# Neural-network predictions

| formula | space group | theory | result |
|---|---|---|---|
| Gd10Sb3Se7 | P212121 | ML-r2SCAN+rVV10 | plasma energy 2.14 eV |
| Al3Nb2La4C3 | C2/c | ML-r²SCAN | plasma energy 2.05 eV |
| Zn18Ge2Ru3Pt8 | Pmc21 | ML-r2SCAN+rVV10 | plasma energy 3.33 eV |
| Y8FeNi2Sn3 | Cmcm | ML-r²SCAN | plasma energy 1.72 eV |
| GaRhCoPd | F-43m | ML-r²SCAN | plasma energy 4.94 eV |
| InZn3Al2La3 | P4/mmm | ML-r2SCAN, from the Fermi surface | average unscreened plasma frequency 3.01 eV |
| SnNiTb | Pnma | ML-r²SCAN | plasma energy 3.42 eV |
| Ti4Zn3NiRu4 | R-3 | ML-r²SCAN | plasma energy 2.61 eV |